Surrogate-model predictions

At the ML-estimated r²SCAN+rVV10 level, the MgGeAs2(001)/SrTiN2(001) interface shows a work of separation of 0.6 J/m².
At the ML-estimated r²SCAN+rVV10 level, the Y2BiO2(001)/LaPb3(110) interface shows a work of separation of 1.86 J/m².
According to ML-estimated r²SCAN+rVV10, the NiSi3P4(100)/orthorhombic BiVO4(010) interface has a work of separation of 0.51 J/m².
According to ML-estimated r²SCAN+rVV10, the Ta5Si3(101)/tetragonal MoO2(101) interface has a work of separation of 3.57 J/m².